a-In-B-Zr-Ge-O (cation ratio In:B:Zr:Ge = 40:27:17:16) by ML-r²SCAN+rVV10 (remark: a learned potential made the glass) => density 5.18 g/cm^3
GaVO₄ (space group #141) by ML-HSE06 => electronic contribution to the dielectric constant 4.32
MgS₀.₁₈₇₅Se₀.₈₁₂₅/Si₀.₈₄₃₇₅Ge₀.₁₅₆₂₅ on GaAs(001) by ML-HSE06 + SOC (remark: this method failed a lab check) => band offset VBM(first layer) − VBM(second layer) -1.77 eV
film of Fm3̄m LiF(100) on Pmc2₁ ScAlN₂(010) [wurtzite (10-10)] by ML-r²SCAN+rVV10 (remark: this method failed a lab check) => separation work 0.92 J/m2
Cd(101̄0) contact to 1L-GaTe by ML-r²SCAN+rVV10 => ideal work of separation (unrelaxed) 0.32 J/m2
Y₂N₃Ga₄ (space group #69) by ML-r²SCAN => estimated energy gap 0.00 eV
SnAs2O4 (space group P21/c) by ML-r²SCAN and HSE06 => electronic contribution to the dielectric constant 4.02
La₈Ge₃Sb₃ (space group #5), (203̄) slab by ML-r²SCAN+rVV10 => surface energy γ 1.03 J/m2
Bi₃InO₆ (space group #36), (130) slab, from the bulk band edges by ML-HSE06 => ionization potential 5.87 eV
FeTaO4 (space group P-421m) by ML-r²SCAN+U (remark: without LO-TO splitting) => maximum zone-center phonon frequency (no LO-TO splitting) 852 cm-1
Sr₃Y₂O₆ (space group #136) by ML-r²SCAN => K0 94 GPa
AgBi₄Se₈ (space group #107) by ML-r²SCAN+rVV10 => G 14.0 GPa
ScTe₄ (space group #124), (100) slab by an ML model of the study of adsorption in HSE06 (starting from r²SCAN's structures) => ΔE_ads(CO) at the HSE06 level -0.26 eV
a-Si-Ba-W-O (cation ratio Si:Ba:W = 56:26:18) by ML-r²SCAN+rVV10 (remark: a learned potential made the glass) => Young's modulus E 46.1 GPa
Ca2TaMoO6 (space group Pnnm) by ML-HSE06 => estimated energy gap 2.29 eV
SrLa₃Al₄O₁₂ (space group #166), neutral O monovacancy, in the oxygen-rich limit by ML-r²SCAN => formation enthalpy 0.12 eV
a-Ga-Ba-Te-O (cation ratio Ga:Ba:Te = 42:37:21) by ML-r²SCAN (remark: a learned potential made the glass) => dielectric constant κ (static) 12.6
In₀.₂₅Ga₀.₇₅As/In₀.₅₆₂₅Al₀.₄₃₇₅As₀.₇₅Sb₀.₂₅ on In₀.₅Al₀.₅As(001) by ML-HSE06 + SOC (remark: this method failed a lab check) => band offset CBM(second layer) − CBM(first layer) 0.42 eV
ZrMoO4 (space group C2/m), at 300 K by ML-r²SCAN+U => lattice thermal conductivity κl in the absence of isotopic disorder 20.8 W m⁻¹ K⁻¹
Zr₂Si deposited on AlN(0001̄) by ML-r²SCAN with HSE06 band edges (remark: this method failed a lab check) => n-type SBH 1.96 eV
BiPd2Te3 (space group P3m1) by ML-r²SCAN+rVV10 => estimated energy gap 0.00 eV
RaAs₂P₂CO₁₁ (space group #11), C monovacancy by ML-HSE06 (remark: further charges may be stable) => (-/0) charge transition level above the VBM 2.06 eV
C₈H₅LiO₄ (space group #14) by ML-HSE06, on the structure from r²SCAN+U => electronic contribution to the dielectric constant 2.94
a-Si-Sr-Ba-O (cation ratio Si:Sr:Ba = 43:42:15) by ML-r²SCAN+rVV10 (remark: a learned potential made the glass) => formation energy per atom (E_form) -3.23 eV/atom